A fitted model's guesses for materials that may not exist (not calculations):

I-42d CuAlSe2(110) on I4/mmm Hf3Te2(001) by ML-r²SCAN+rVV10 (remark: this method failed a lab check) => work of separation 0.28 J/m²
AlAsO4 (01-12)/AgYTe2 (100) by ML-r²SCAN+rVV10 (remark: this method failed a lab check) => work of separation 1.06 J/m²
HfC (100)/Sr2Nb2O7 (010) by ML-r²SCAN+rVV10 (remark: this method failed a lab check) => work of separation 0.85 J/m²
Fm-3m Au(111) on I4/mcm CsN3(100) by ML-r²SCAN+rVV10 (remark: this method failed a lab check) => work of separation 0.44 J/m²
NiAs (10-11)/WSe2 (0001) by ML-r²SCAN+rVV10 (remark: this method failed a lab check) => work of separation 0.66 J/m²
SrSn (111)/CdCaTe2 (100) [P-4m2] [zincblende (110)] by ML-r²SCAN+rVV10 (remark: this method failed a lab check) => work of separation 0.74 J/m²
Im-3m Ta(100) on Pm-3m K3AuO(110) by ML-r²SCAN+rVV10 (remark: this method failed a lab check) => work of separation 1.30 J/m²
RuO2 (100)/YN (100) by ML-r²SCAN+rVV10 (remark: this method failed a lab check) => work of separation 1.21 J/m²